crystal; symmetry; case; functional; remark; result
AlGaAs2(001) covered by Zr6FeAl2; -; -; ML-r2SCAN; -; areal energy density of the interface -0.25 J/m²
Cu5ZnAl2; I4/mmm; (001) surface; ML-r2SCAN; -; electron work function 4.35 eV
Imma SiB3(100)/R-3 CaSnO3(10-14), coincidence cell 2; -; -; ML-r2SCAN+rVV10; this method failed a lab check; interfacial work of separation 2.80 J/m²
Y2Mg3Fe2; Cmmm, orthorhombic; (111) facet; ML-r2SCAN; -; electron work function 3.53 eV